Machine-learning estimates for materials that may not exist (not first-principles results):

GaAlP2 (gallium aluminum phosphide) (P-4m2, no. 115), substitutional Ge on the P site by ML-r2SCAN with HSE06 band edges (remark: further charges may be stable) => (0/−1) thermodynamic transition level above the valence band edge 0.65 eV
Hf-Rh-Ga compound HfRhGa2 (P3m1, no. 156), (0001) surface plane by ML-r2SCAN => surface energy per unit area 1.53 J/m²
ZrCa2Si4O12 (P21/m, no. 11) by ML-r2SCAN => static k value 9.5
K3PbU2S6 (C2/m) by ML-HSE06 => predicted bandgap 1.90 eV
amorphous HfSiO4 covered by Nb3Sb by ML-r2SCAN (remark: a learned potential made the glass; this method failed a lab check) => effective work function (EWF) 4.30 eV
Sr3MnN3 (Cmcm), (112) surface by ML-r2SCAN => surface energy per unit area 0.82 J/m²
amorphous Si0.47B0.23Y0.17Al0.13OxNy (N/(N+O) = 0.69) by ML-r2SCAN+rVV10 (remark: a learned potential made the glass) => formation energy -1.76 eV per atom
Al2SiO5 (Pm, no. 6) by ML-r2SCAN (remark: without LO-TO splitting) => highest phonon wavenumber at q = 0 (without LO–TO splitting) 1107 cm⁻¹
P2Se5 (Fdd2, no. 43) by ML-r2SCAN => bulk elastic modulus 9.5 GPa
interface of Zn0.25Cd0.3125Mg0.4375S with AlAs, coherently strained to (001)-oriented GaAs by ML-HSE06 + spin-orbit coupling (remark: this method failed a lab check) => conduction band discontinuity ΔEc (positive if higher in AlAs) 0.28 eV
Ag-Ta-Ir compound AgTaIr2 (P4/mmm, no. 123) by ML-r2SCAN => shear modulus 99 GPa
amorphous P2O5-HfO2-SiO2 (40.6 mol% HfO2 and 9 mol% SiO2, balance P2O5) by ML-r2SCAN with HSE06's shift (remark: a learned potential made the glass; this method failed a lab check) => predicted Tauc gap 6.61 eV
amorphous Si30Se47S23 by ML-r2SCAN+D3 (remark: a learned potential made the glass) => formation energy -0.43 eV per atom
Ca8V7O22 (C2/m) by ML-r2SCAN+U (remark: without LO-TO splitting) => highest phonon wavenumber at q = 0 (without LO–TO splitting) 820 cm⁻¹
Sr7HgNb16F48 (strontium mercury niobium fluoride) (P31m, no. 157) by ML-HSE06 => ε∞ 3.05
P42/mnm SnO2(110) on P63/mmc MoSe2(0001) by ML-r2SCAN+rVV10 with HSE06 band edges => valence band discontinuity ΔEv (positive if higher in SnO2) -3.06 eV
interface of SrGeO3 with PbTiO3, coherently strained to (001)-oriented Ba0.5Sr0.5Zr0.25Ge0.75O3 by an ML model of a dielectric-dependent hybrid + spin-orbit coupling (remark: this method failed a lab check) => valence band discontinuity ΔEv (positive if higher in SrGeO3) -1.05 eV
Li2MgSi (P-43m) by ML-r2SCAN, quasi-harmonic to first order => direction-averaged linear expansion coefficient αL(300 K) computed with the r2SCAN functional 26.3 ppm/K
interface of In0.25Al0.75P0.375Sb0.625 with InAlAs (In fraction 0.25), coherently strained to (001)-oriented InP by ML-HSE06 + spin-orbit coupling (remark: this method failed a lab check) => conduction band discontinuity ΔEc (positive if higher in In0.25Al0.75As) -0.09 eV
LuTaO4 (lutetium tantalum oxide) (C2/c, no. 15), substitutional W on the Ta site by ML-r2SCAN with HSE06 band edges (remark: further charges may be stable) => (0/−1) thermodynamic transition level above the valence band edge 4.56 eV
Al3CuAs2Se2 (P-4m2, no. 115), neutral Se vacancy, under selenium-rich conditions by ML-r2SCAN => ΔEf 3.59 eV
In2SiO3 (P1) by ML-r2SCAN => bulk elastic modulus 28.2 GPa
Ba4In2Te2Se5 (P4/mbm), N on Te's site, in the growth that favours it most by ML-r2SCAN+rVV10 with HSE06 band edges (remark: further charges may be stable) => defect formation energy at mid-gap 3.51 eV
a-SiO2/a-HfO2 (Na oxide layer) by ML-r2SCAN (remark: a learned potential made the glass; this method failed a lab check; the HfO2 is largely crystalline) => threshold voltage shift -1.634 V
amorphous ZnO-SnO2-WO3 (26 mol% SnO2 and 5 mol% WO3, balance ZnO) by ML-r2SCAN (remark: a learned potential made the glass) => total dielectric constant (electronic + ionic) 14.8
Cu21Co5GdGe2C24 (Cm, no. 8) by ML-r2SCAN => bulk elastic modulus 159 GPa
BaCaMn2O6 (barium calcium manganese oxide) (P-1, no. 2), (110) surface plane, from the bulk band edges by ML-HSE06 => ionization potential (IP) 5.69 eV
TlH2PO4 (P21/c) by ML-r2SCAN+U => effective mass of holes 3.4 m₀
Ag-Zn-Ga compound Ag8ZnGa2 (C2/m, no. 12) by ML-r2SCAN, quasi-harmonic to first order => direction-averaged linear expansion coefficient αL(300 K) computed with the r2SCAN functional 22.2 ppm/K
CdS(110) (F-43m)/Si3Ge(112) (P-4m2) [diamond structure (110)] interface by ML-r2SCAN+rVV10 with HSE06 band edges => valence band discontinuity ΔEv (positive if higher in CdS) -1.71 eV
interface of GaAsP (P fraction 0.5) with ZnSeTe (Te fraction 0.1875), coherently strained to (001)-oriented GaP by ML-HSE06 + spin-orbit coupling (remark: this method failed a lab check) => valence band discontinuity ΔEv (positive if higher in GaAs0.5P0.5) 0.23 eV
Sr-Pd-Ag compound Sr4Pd2Ag3 (C2/m, no. 12) by ML-r2SCAN => bulk elastic modulus 35.5 GPa